Read every value below as a machine-learned estimate of what the stated method would give, not as a calculation or measurement. Some random noise has been added.

The surrogate HSE06 functional places the incremental interstitial binding energy for Si (Fd-3m) containing a single Cr interstitial attached to a cluster of two Mg substituted next to a vacancy (remark: all defects neutral) at about 2.2 eV.
Method: surrogate HSE06; property: defect-pair binding energy (all species neutral, positive for attraction); structure: the nearest-neighbour configuration of Ni on the Ge sublattice and substitutional O on the Ge site in SiGe, ordered as zinc blende (the real alloy is random); value: 0.4 eV.
For N on the Si sublattice immediately neighbouring In substituting for Si in SiGe, ordered as zinc blende (the real alloy is random), the association energy (energy released on pairing, with all species neutral) expected from surrogate HSE06 is 1.8 eV.
For one Nb atom in place of a host Ge atom and a substitutional Mg atom in adjacent positions in the Ge (Fd-3m) lattice, surrogate HSE06 gives the binding energy (cost of moving the two defects far apart, all species neutral) as about 1.8 eV.
For the pair binding energy (energy of the isolated neutral defects minus that of the neutral pair) of the first-neighbour pair formed by N at an interstitial site and Sn at a site normally held by Ge in Ge (Fd-3m), surrogate HSE06 yields 0.4 eV.
The table lists the surrogate HSE06 cumulative binding energy for a monovacancy with two B and one Se substituted in its first shell in Si (remark: all defects neutral) as 4.0 eV.
If you need the trapping energy (energy released when the neutral cluster binds one more neutral interstitial) for a vacancy decorated with one Se on adjacent substitutional sites in silicon with the Pd_i defect attached, surrogate HSE06 gives 4.01 eV.
